Au2PdIn (P4/mmm) | ML-DFT (r2SCAN) | atomisation energy per atom including spin-orbit effects: 3.7 eV per atom
Dy6AgPo3Se2 (C2/m) | ML-r2SCAN+rVV10 | atomisation energy per atom including spin-orbit effects: 4.6 eV per atom
La4CoPt3 (Pmm2) | ML-DFT (r2SCAN) | atomisation energy per atom including spin-orbit effects: 5.3 eV per atom
Na2CuSn (F-43m) | ML-DFT (r2SCAN) | atomisation energy per atom including spin-orbit effects: 2.4 eV per atom
SrNi2Ge2 (I4/mmm) | ML-DFT (r2SCAN) | atomisation energy per atom including spin-orbit effects: 4.2 eV per atom
ordered Hf0.25Ti0.75Sb (R3) | ML-DFT (r2SCAN) | atomisation energy per atom including spin-orbit effects: 4.3 eV per atom
NaTaW2Si6N12 (P-62m) | ML-DFT (r2SCAN) | atomisation energy per atom including spin-orbit effects: 6.1 eV per atom
La3AsS5Br2 (Cc) | ML-r2SCAN+rVV10 | atomisation energy per atom including spin-orbit effects: 4.9 eV per atom
Ba3Pt8Sn (R3m) | ML-DFT (r2SCAN) | atomisation energy per atom including spin-orbit effects: 4.9 eV per atom
LaMgAg2Sn2Ge2 (Cmcm) | ML-DFT (r2SCAN) | atomisation energy per atom including spin-orbit effects: 3.4 eV per atom
MgTiPt2Sb2 (I-42d) | ML-DFT (r2SCAN) | atomisation energy per atom including spin-orbit effects: 4.5 eV per atom
HfCoRuAu (F-43m) | ML-DFT (r2SCAN) | atomisation energy per atom including spin-orbit effects: 5.3 eV per atom
NiPd4 (Immm) | ML-DFT (r2SCAN) | atomisation energy per atom including spin-orbit effects: 4.2 eV per atom
Ca2RaGaO6 (P21/c) | ML-DFT (r2SCAN) | atomisation energy per atom including spin-orbit effects: 4.8 eV per atom
Sr4Sc4Ag4Te3Se9 (P21/m) | ML-r2SCAN+rVV10 | atomisation energy per atom including spin-orbit effects: 4.4 eV per atom
Si7As14Ir6Pd3 (Im-3m) | ML-DFT (r2SCAN) | atomisation energy per atom including spin-orbit effects: 4.5 eV per atom